Compound & Symmetry & Functional & Remark & Estimated band gap [eV] \\
\hline
KZnInP & P212121 & ML-HSE06 & - & 0.3 \\
GaMg₂O₁₁V₃ & No. 2 & ML-HSE06 & - & 4.4 \\
Al₂BaCu₂Se₃ & No. 5 & ML-DD-r2SCANH with spin-orbit coupling & - & 2.0 \\
CaNdNiO₄ & No. 8 & ML-GW (G0W0@HSE06) & 4f levels left out & 1.3 \\
C₁₅H₁₇NO₂ & No. 6 & ML-HSE06 & - & 4.2 \\
BeRuSi & No. 107 & ML-HSE06 & - & 0.8 \\
Sr7NiB16Te16Se16 & P2 & ML-HSEsol & - & 1.3 \\
CsMgPO4·6H2O & F-43m & an ML model of an optimally tuned hybrid with spin-orbit coupling & - & 9.1 \\
Cd₃Li₃O₈Os & No. 166 & ML-HSE06 & - & 1.0 \\
TlInICl & R3m & ML-HSE06 & - & 2.1 \\
MgS₈Sc₆ & No. 225 & ML-HSE06 & - & 0.0 \\
CsCrHfSe4 & P2/m & ML-HSE06 & - & 1.5 \\
Ni₃O₂S₄Se₃Sr₆ & No. 3 & ML-GW (G0W0@r2SCAN) & - & 1.5 \\
Al₁₆Bi₈Sb₇Te & No. 166 & ML-HSE06 & - & 0.0 \\
Cl₆Ga₂Hg₃S₂Sn₂ & No. 2 & ML-HSEsol & - & 2.6 \\
MnNi2 & Pnma & ML-HSE06 & - & 0.0 \\